At the ML-r2SCAN+SOC level, Ca₃Y₂Hf₃O₁₂ [Ia3̄d] shows a linear spin-splitting coefficient of the conduction band of 0.0000 eV Å. At the ML-r2SCAN+SOC level, SrMg(SO₄)₂ [P3̄m1] shows a linear spin-splitting coefficient of the conduction band of 0.0000 eV Å. At the ML-r2SCAN+SOC level, ScSbO₃ [C2/c] shows a linear spin-splitting coefficient of the conduction band of 0.0000 eV Å. According to ML-r2SCAN+SOC, NaTlAgIrCl6 [P1] has a linear spin-splitting coefficient of the conduction band of 0.1541 eV Å. At the ML-r2SCAN+SOC level, Cu₂CdSiTe₃S [Cm] shows a linear spin-splitting coefficient of the conduction band of 0.6161 eV Å. According to ML-r2SCAN+SOC, C₁₁H₉Cl₂V₃O₅ [Cc] has a linear spin-splitting coefficient of the conduction band of 0.0652 eV Å. At the ML-r2SCAN+SOC level, LiTlMoO₄ [Cm] shows a linear spin-splitting coefficient of the conduction band of 0.3688 eV Å. At the ML-r2SCAN+SOC level, Sn₃(SeO₄)₂ [P2₁/c] shows a linear spin-splitting coefficient of the conduction band of 0.0000 eV Å.